Estimated by a model fitted to DFT

Compound	System	Functional	Remark	Transition level below conduction band (0/-2) [eV]
monoclinic HfO2	As substituting for O immediately neighbouring the Lu-on-Hf substitution	ML-estimated HSE06	shallow levels aren't counted	2.94